Estimates, from a fitted model

# ML-estimated Debye temperature Θ_D [kelvins]
SrAgHg | 162
Gd₆Zr₆Al₂Cl₂O₂₃ | 480
Ca₂LiCu₃O₆ (Fmmm) | 422
AgRhSe₂ | 185
HfV₂B₄ | 775
Nd₂SrRh | 140
LuLiSi | 363
YTaTiV | 211
PrZnNi | 230
VNiS₃ | 331
Sr₂CuTe₀.₂₆W₀.₇₄O₆ | 374
Si₃Y₁.₉₂La₀.₀₈Pt | 384
GdBi₂ (Cmcm) | 154
LiGa2Fe | 348
AgS2 | 238
ZnCu₃Pd₃S₇ | 277
CaP4H24S2O14F6 | 290
La₂HoCu₂Os₂O₄ | 309
Al₀.₆Ga₀.₄ | 343
NbAs₂Os₂ | 327
Pd0.8Ni0.2 | 300
Nb0.0089Ga2Ni0.8811 | 369
SbOsRh | 251
Pd0.28Rh0.72 | 439
ErOs₂ (P6₃/mmc) | 271
Cu₂.₉₅Ag₀.₀₅BiS₄ | 236
Tl₂ZnGeSe₂S₂ | 174
ZrFeSb | 328
TiHfPN3 | 576
CeCu₅Ni | 289
Co₀.₈₆Te₀.₂Se₀.₈ | 276
HfITi (Im3̄m) | 196